Machine-learning estimates, not calculations

We ran surrogate r2SCAN+rVV10 on Pt3Sn(111) on Si-terminated Mo3Si(110) (remark: this method has passed no lab check, and failed one on pairs that react) and found that its W_sep is 3.34 J/m^2.
We ran surrogate r2SCAN+rVV10 on Fm-3m TiC(100) on P3121 IrGe4(10-11) and found that its W_sep is 2.18 J/m^2.
When Fm-3m DyH2(111) on P42/mnm SnO2(100) is calculated with surrogate r2SCAN+rVV10 (remark: this method failed a lab check: work of separation), the W_sep is 2.59 J/m^2.
When rhombohedral MoB2(10-11)/orthorhombic CaBr2(100) is calculated with surrogate r2SCAN+rVV10 (remark: this method failed a lab check: work of separation), the W_sep is 1.1 J/m^2.
We ran surrogate r2SCAN+rVV10 on rhombohedral Ni3C(01-12)/tetragonal HfH2(101) and found that its W_sep is 3.33 J/m^2.
We ran surrogate r2SCAN+rVV10 on orthorhombic Na2PtO2(010)/cubic InSb(110) and found that its W_sep is 0.54 J/m^2.
We ran surrogate r2SCAN+rVV10 on cubic ZrIr3(111)/orthorhombic As2SO6(001) (remark: this method failed a lab check: work of separation) and found that its W_sep is 1.38 J/m^2.
We ran surrogate r2SCAN+rVV10 on P6/mmm NbB2(10-11) on P21/m MoTe2(001) and found that its W_sep is 0.65 J/m^2.
When monoclinic TaSb2(10-1)/trigonal Hf2N2S(0001) is calculated with surrogate r2SCAN+rVV10 (remark: this method failed a lab check: work of separation), the W_sep is 0.5 J/m^2.
When I4/mcm Mo2B(101) on P63/mmc Ta3AlC2(0001) is calculated with surrogate r2SCAN+rVV10, the W_sep is 5.48 J/m^2.
When body-centered tetragonal In(101)/cubic CsCl(110) is calculated with surrogate r2SCAN+rVV10 (remark: this method failed a lab check: work of separation), the W_sep is 0.31 J/m^2.
When P63/mmc Zr(0001) on I4/mcm Hf2Ge(112) is calculated with surrogate r2SCAN+rVV10, the W_sep is 4.12 J/m^2.
We ran surrogate r2SCAN+rVV10 on hexagonal Cd(10-10)/rhombohedral InBO3(10-11) (remark: this method failed a lab check: work of separation) and found that its W_sep is 0.89 J/m^2.
We ran surrogate r2SCAN+rVV10 on hexagonal Ru(10-11)/α-MoB(001) and found that its W_sep is 5.44 J/m^2.
We ran surrogate r2SCAN+rVV10 on rhombohedral PtTe(0001)/cubic MgAu(111) and found that its W_sep is 1.08 J/m^2.
When AgMg(110) on Li3PO4(110) is calculated with surrogate r2SCAN+rVV10 (remark: this method failed a lab check: a work of adhesion's change between two substrates), the W_sep is 0.57 J/m^2.
When Pnma LaYO3(001) on R-3m KDyS2(10-14) is calculated with surrogate r2SCAN+rVV10, the W_sep is 1.03 J/m^2.
When I41/amd YSi2(103) on P4/mmm FePt(100) is calculated with surrogate r2SCAN+rVV10, the W_sep is 3.46 J/m^2.
We ran surrogate r2SCAN+rVV10 on α-BaCu2S2(001)/cubic BP(110) and found that its W_sep is 1.59 J/m^2.
We ran surrogate r2SCAN+rVV10 on cubic V3Sb(100)/cubic BaMoO3(100) and found that its W_sep is 3.18 J/m^2.
We ran surrogate r2SCAN+rVV10 on Fm-3m CoSi2(110) on Fd-3m LiZn(110) and found that its W_sep is 2.61 J/m^2.
We ran surrogate r2SCAN+rVV10 on cubic LuNiSb(110)/rhombohedral RbHoO2(0001) and found that its W_sep is 0.34 J/m^2.
When tetragonal CoPt(001)/hexagonal Ru(0001) is calculated with surrogate r2SCAN+rVV10, the W_sep is 4.88 J/m^2.
We ran surrogate r2SCAN+rVV10 on cubic Ir(100)/hexagonal K3Sb(0001) (remark: this method failed a lab check: work of separation) and found that its W_sep is 1.68 J/m^2.
When cubic Fe(110)/antifluorite Li2O(111) is calculated with surrogate r2SCAN+rVV10 (remark: this method failed a lab check: work of separation), the W_sep is 0.58 J/m^2.
We ran surrogate r2SCAN+rVV10 on tetragonal Ir3Si(001)/β-W(110) and found that its W_sep is 6.02 J/m^2.
We ran surrogate r2SCAN+rVV10 on Rh(001) on LiCl(001) (remark: this method failed a lab check: a work of adhesion's change between two substrates) and found that its W_sep is 0.64 J/m^2.
When fcc Ag(100)/bcc Cr(110) is calculated with surrogate r2SCAN+rVV10, the W_sep is 2.97 J/m^2.
When cubic Ir(110)/bcc Na(100) is calculated with surrogate r2SCAN+rVV10, the W_sep is 2.13 J/m^2.
We ran surrogate r2SCAN+rVV10 on rhombohedral MoB2(10-14)/orthorhombic Ba3P4(010) (remark: this method failed a lab check: work of separation) and found that its W_sep is 1.69 J/m^2.
We ran surrogate r2SCAN+rVV10 on I-42d ZnSiAs2(110) on Pm-3m Na3OCl(110) and found that its W_sep is 0.65 J/m^2.
When R-3m PtCoO2(01-12) on P4/nmm PrOBr(001) is calculated with surrogate r2SCAN+rVV10 (remark: this method failed a lab check: work of separation), the W_sep is 0.43 J/m^2.